Please note that all values here are machine-learned estimates of the indicated method's results, not actual calculations or measurements. Some random noise has been added.

Modelling Sb on a host lattice site at an interface site in the Ni3Ge (Cu3Au type)/Si (111) stack (remark: an idealized interface) with ML-predicted r2SCAN, one finds that the dopant segregation energy (best interface site relative to the semiconductor interior, negative if the interface is preferred) is -0.62 eV.
Within the ML-predicted r2SCAN approximation, the segregation energy for Ga occupying one Ge site at an interface site in the Yb3Ge5/Ge (111) stack (remark: an idealized interface) takes the value 0.2 eV.
If ML-predicted r2SCAN is used for Ta at an interstitial site at the boundary between SiGe (100) and a film of Ir2Si (remark: an idealized interface), the resulting segregation energy (dopant energy at the best interface site minus that inside the semiconductor) is -3.03 eV.
The interface segregation energy (referenced to the dopant inside the semiconductor, negative if the best interface site attracts it) that ML-predicted r2SCAN assigns to the S_Si substitutional defect at the interface of Ga2O3 on Si (100) (remark: an idealized interface; a learned potential made the glass) is -2.09 eV.
